Predictions of a model fitted to DFT for possibly hypothetical materials (not first-principles results).

Calculations on a CrP2 contact to ZnSe (001) with ML-DFT-r2SCAN yield an interface energy per unit area of 1.42 J/m².
Calculations on the In0.125Al0.75Ga0.125As/In0.875Al0.125As heterojunction, strained to InP (001) with ML-HSE06 + spin-orbit coupling (remark: this method failed a lab check) yield a conduction band offset Ec(second layer) − Ec(first layer) of -0.76 eV.
Calculations on an YC2 contact to H-terminated diamond (111) with ML-DFT-r2SCAN yield an interface energy per unit area of 0.08 J/m².
Calculations on Sm2SiO5 (10-1) in C2/c with ML-DFT-r2SCAN (remark: 4f levels left out) yield an ionization potential of 6.70 eV.